Task: estimate the ML-HSE06 + SOC result for the interface of In<sub>0.8125</sub>Ga<sub>0.1875</sub>As with In<sub>0.5</sub>Al<sub>0.5</sub>As<sub>0.6875</sub>Sb<sub>0.3125</sub> grown on In<sub>0.625</sub>Al<sub>0.375</sub>As(001) (remark: this method failed a lab check).
Answer: ΔE<sub>c</sub> (second layer relative to the first layer) 0.75 eV

Task: estimate the ML-HSE06 + SOC result for the interface of AlSb<sub>0.9375</sub>P<sub>0.0625</sub> with AlAs grown on Ge(001) (remark: this method failed a lab check).
Answer: ΔE<sub>c</sub> (second layer relative to the first layer) 0.07 eV

Task: estimate the ML-HSE06 + SOC result for the interface of GaAs<sub>0.625</sub>P<sub>0.375</sub> with In<sub>0.1875</sub>Ga<sub>0.8125</sub>As grown on GaAs(001) (remark: this method failed a lab check).
Answer: ΔE<sub>c</sub> (second layer relative to the first layer) -0.41 eV

Task: estimate the ML-HSE06 + SOC result for the interface of InP with MgTe grown on InAs(001) (remark: this method failed a lab check).
Answer: ΔE<sub>c</sub> (second layer relative to the first layer) 1.41 eV

Q: What does ML-HSE06 + SOC give for the interface of GaSb with Al<sub>0.5625</sub>Ga<sub>0.4375</sub>As<sub>0.4375</sub>P<sub>0.5625</sub> grown on GaAs(001) (remark: this method failed a lab check)?
A: The ΔE<sub>c</sub> (second layer relative to the first layer) is -0.09 eV.

Task: estimate the ML-HSE06 + SOC result for the interface of GaSb with In<sub>0.375</sub>Al<sub>0.625</sub>As<sub>0.5</sub>Sb<sub>0.5</sub> grown on InP(110) (remark: this method failed a lab check).
Answer: ΔE<sub>c</sub> (second layer relative to the first layer) 0.07 eV

Task: estimate the ML-HSE06 + SOC result for the interface of In<sub>0.25</sub>Al<sub>0.75</sub>Sb with In<sub>0.4375</sub>Al<sub>0.5625</sub>As<sub>0.4375</sub>Sb<sub>0.5625</sub> grown on InP(001) (remark: this method failed a lab check).
Answer: ΔE<sub>c</sub> (second layer relative to the first layer) 0.02 eV

Task: estimate the ML-HSE06 + SOC result for the interface of GaN with In<sub>0.0625</sub>Al<sub>0.8125</sub>Ga<sub>0.125</sub>N grown on Mg<sub>0.1875</sub>Zn<sub>0.8125</sub>O(10−10) (remark: this method failed a lab check).
Answer: ΔE<sub>c</sub> (second layer relative to the first layer) 0.66 eV

Task: estimate the ML-HSE06 + SOC result for the interface of In<sub>0.375</sub>Ga<sub>0.625</sub>As<sub>0.875</sub>Sb<sub>0.125</sub> with Al<sub>0.125</sub>Ga<sub>0.875</sub>As<sub>0.5625</sub>Sb<sub>0.4375</sub> grown on GaAs(001) (remark: this method failed a lab check).
Answer: ΔE<sub>c</sub> (second layer relative to the first layer) 0.56 eV

Task: estimate the ML-HSE06 + SOC result for Al0.6875Ga0.3125P/In0.0625Ga0.9375As on In0.47Al0.53As(110) (remark: this method failed a lab check).
Answer: ΔE<sub>c</sub> (second layer relative to the first layer) -0.33 eV

Task: estimate the ML-HSE06 + SOC result for the interface of GaP with In<sub>0.25</sub>Al<sub>0.75</sub>P grown on GaAs(001) (remark: this method failed a lab check).
Answer: ΔE<sub>c</sub> (second layer relative to the first layer) -0.10 eV

Task: estimate the ML-HSE06 + SOC result for AlAs0.25P0.75/Al0.375Ga0.625As0.625P0.375 on GaP(001) (remark: this method failed a lab check).
Answer: ΔE<sub>c</sub> (second layer relative to the first layer) 0.39 eV

Q: What does ML-HSE06 + SOC give for the interface of In<sub>0.75</sub>Al<sub>0.1875</sub>Ga<sub>0.0625</sub>As with In<sub>0.125</sub>Al<sub>0.75</sub>Ga<sub>0.125</sub>As<sub>0.125</sub>Sb<sub>0.875</sub> grown on In<sub>0.375</sub>Al<sub>0.625</sub>As(001) (remark: this method failed a lab check)?
A: The ΔE<sub>c</sub> (second layer relative to the first layer) is 0.72 eV.

Q: What does ML-HSE06 + SOC give for the interface of ZnS<sub>0.6875</sub>Se<sub>0.3125</sub> with In<sub>0.0625</sub>Al<sub>0.1875</sub>Ga<sub>0.75</sub>As<sub>0.75</sub>P<sub>0.25</sub> grown on GaAs<sub>0.8125</sub>Sb<sub>0.1875</sub>(110) (remark: this method failed a lab check)?
A: The ΔE<sub>c</sub> (second layer relative to the first layer) is 0.15 eV.

Task: estimate the ML-HSE06 + SOC result for the interface of In<sub>0.375</sub>Ga<sub>0.625</sub>P with Al<sub>0.625</sub>Ga<sub>0.375</sub>As<sub>0.1875</sub>P<sub>0.8125</sub> grown on In<sub>0.0625</sub>Ga<sub>0.9375</sub>P(001) (remark: this method failed a lab check).
Answer: ΔE<sub>c</sub> (second layer relative to the first layer) -0.27 eV

Task: estimate the ML-HSE06 + SOC result for In0.5Al0.5As/InAs on GaSb(001) (remark: this method failed a lab check).
Answer: ΔE<sub>c</sub> (second layer relative to the first layer) -0.62 eV